formula; space group; method; remark; result
NaBaAlH6; F-43m, #216; ML-r²SCAN; -; high-frequency dielectric constant 3.68
amorphous Se-As-In (43 at.% As and 3 at.% In, balance Se); -; ML-r2SCAN with HSE06's shift; "a learned potential made the glass; this method failed a lab check"; predicted Eg (Tauc) 1.46 eV
HfZnSi; Pnma, #62; ML-r2SCAN+rVV10; -; predicted band-gap energy 0.00 eV
MgAl2Ge2; Cmcm; ML-r²SCAN; -; plasma energy ħω_p 4.30 eV